ML estimates for real and hypothetical materials (not calculations)

Crystal; Space group; Method; Mean phonon frequency [cm-1]
MgBaSn2P4; P-1; ML-DFT-r2SCAN; 197
orthorhombic BiGa2O7Sb; Imma, #74; ML-r2SCAN+U; 352
monoclinic HfLa4O5Rb2S4; P21/c, #14; ML-DFT-r2SCAN; 220
rhombohedral S3Sc10; R-3m, #166; ML-r2SCAN+rVV10; 201
monoclinic CrO2Se3Zr2; P21/m, #11; ML-r2SCAN+rVV10; 226
C10H8MnSb6O4Se2; P-1; ML-r2SCAN+rVV10; 774
orthorhombic dirubidium trisulfide; Cmc21, #36; ML-r2SCAN+rVV10; 155
trigonal CaO6SiTe; P-31c, #163; ML-DFT-r2SCAN; 452
FeSi6GeC6; Fdd2; ML-DFT-r2SCAN; 523
orthorhombic AuCaIn; Pnma, #62; ML-DFT-r2SCAN; 110
rhombohedral N2TaZr; R-3m, #166; ML-DFT-r2SCAN; 324
orthorhombic Ga2In4Se9; Imm2, #44; ML-r2SCAN+rVV10; 142